Learned estimates of DFT results for known or invented materials (not calculations).

* non-crystalline WO3-TiO2 (48 mol% TiO2, balance WO3): ML-r2SCAN (remark: a learned potential made the glass) static k value 16.6
* non-crystalline S44Ge38Sb18: ML-r2SCAN (remark: a learned potential made the glass) static k value 20.0
* non-crystalline Sc0.46Al0.37La0.17O1.5: ML-r2SCAN (remark: a learned potential made the glass) static k value 16.9
* non-crystalline Zr0.51Ti0.49O2: ML-r2SCAN (remark: a learned potential made the glass) static k value 26.6
* amorphous Hf92Ni8 oxide: ML-r2SCAN (remark: a learned potential made the glass) static k value 19.2
* non-crystalline ZrO2-CaO-SiO2 (32 mol% CaO and 28 mol% SiO2, balance ZrO2): ML-r2SCAN (remark: a learned potential made the glass) static k value 13.6
* amorphous Sn79In10Zn11 oxide: ML-r2SCAN (remark: a learned potential made the glass) static k value 14.8
* non-crystalline Hf0.55Al0.45O1.16N0.41: ML-r2SCAN (remark: a learned potential made the glass) static k value 16.5
* non-crystalline Ta2O5-GeO2 (27.6 mol% GeO2, balance Ta2O5): ML-r2SCAN (remark: a learned potential made the glass) static k value 16.4
* non-crystalline Al0.49Si0.4B0.11O1.53N0.11: ML-r2SCAN (remark: a learned potential made the glass) static k value 6.01
* a-Ta0.75Nb0.25 (density 2.482 g/cm³): ML-r2SCAN (remark: a learned potential made the glass) static k value 17.7
* amorphous In81W11Sn8 oxide: ML-r2SCAN (remark: a learned potential made the glass) static k value 17.1
* non-crystalline In2O3/P2O5-doped ZnO (11 mol% In2O3 and 4.6 mol% P2O5): ML-r2SCAN (remark: a learned potential made the glass) static k value 12.6
* non-crystalline HfO2-Al2O3-ZrO2 (24.9 mol% ZrO2 and 18.3 mol% Al2O3, balance HfO2): ML-r2SCAN (remark: a learned potential made the glass) static k value 17.2
* amorphous Ge57La22Ti21 oxynitride with 49% N: ML-r2SCAN (remark: a learned potential made the glass) static k value 18.3
* non-crystalline Si0.65Zr0.17Hf0.12Ti0.06O2: ML-r2SCAN (remark: a learned potential made the glass) static k value 7.10
* non-crystalline Ge36Se30S18P16: ML-r2SCAN (remark: a learned potential made the glass) static k value 13.8
* amorphous N63Al37 oxynitride with 48% N: ML-r2SCAN (remark: a learned potential made the glass) static k value 7.20
* non-crystalline Si0.84Mg0.16O0.52N0.88: ML-r2SCAN (remark: a learned potential made the glass) static k value 8.0
* non-crystalline SiO2-WO3-ZnO-Ga2O3 (21.6 mol% WO3, 21.6 mol% ZnO and 8.1 mol% Ga2O3, balance SiO2): ML-r2SCAN (remark: a learned potential made the glass) static k value 6.66
* amorphous Te74Sr13Si13 oxynitride with 47% N: ML-r2SCAN (remark: a learned potential made the glass) static k value 18.7
* non-crystalline In0.8Ga0.1Zn0.1O1.45: ML-r2SCAN (remark: a learned potential made the glass) static k value 15.5
* non-crystalline S69Ag31: ML-r2SCAN (remark: a learned potential made the glass) static k value 15.7
* non-crystalline Y57N43 (density 2.738 g/cm³): ML-r2SCAN (remark: a learned potential made the glass) static k value 16.7
* non-crystalline Al2O3-SiO2-B2O3 (33.3 mol% SiO2 and 6.7 mol% B2O3, balance Al2O3): ML-r2SCAN (remark: a learned potential made the glass) static k value 7.09
* non-crystalline Al2O3-TiO2-HfO2 (36.5 mol% HfO2 and 25.8 mol% Al2O3, balance TiO2): ML-r2SCAN (remark: a learned potential made the glass) static k value 16.8
* amorphous Ge32Ga15Se53: ML-r2SCAN (remark: a learned potential made the glass) static k value 17.7
* non-crystalline In0.64Sn0.19Zn0.17O1.51: ML-r2SCAN (remark: a learned potential made the glass) static k value 15.7
* amorphous Si75Zr10Ca8B7 oxide: ML-r2SCAN (remark: a learned potential made the glass) static k value 5.35
* amorphous Sn63Ga30Ag7 oxide: ML-r2SCAN (remark: a learned potential made the glass) static k value 14.2
* amorphous Na37Hf27Ta23Ti13 oxide: ML-r2SCAN (remark: a learned potential made the glass) static k value 15.4
* non-crystalline Te44Sb30In26: ML-r2SCAN (remark: a learned potential made the glass) static k value 37.3